Approximate values from a learned model for known or invented materials (not calculations).

ML-DFT (r2SCAN) run on SrSi2Ga2 (Pnma) finished: Drude plasma energy ħΩ_p = 1.94 eV
ML-r2SCAN+rVV10 run on La2Ge2Sb (P4/mbm) finished: Drude plasma energy ħΩ_p = 3.46 eV
ML-r2SCAN+rVV10 run on tetragonal SrMgSb₂ (I4/mmm, No. 139) finished: Drude plasma energy ħΩ_p = 3.70 eV
ML-DFT (r2SCAN) run on orthorhombic Sr₂In₃Ga₅ (Ibam, No. 72) finished: Drude plasma energy ħΩ_p = 4.08 eV
ML-DFT (r2SCAN) run on monoclinic La₆UGe₃B₄ (C2, No. 5) finished: Drude plasma energy ħΩ_p = 1.31 eV
ML-r2SCAN, from the Fermi surface run on triclinic BaHf₅P₅Pd (P1, No. 1) finished: average plasma frequency ω_p = 2.22 eV
ML-DFT (r2SCAN) run on Sc2VAl (P4/mmm) finished: Drude plasma energy ħΩ_p = 2.44 eV
ML-DFT (r2SCAN) run on tetragonal Zr₄Ga₅Al (P4/m, No. 83) finished: Drude plasma energy ħΩ_p = 3.67 eV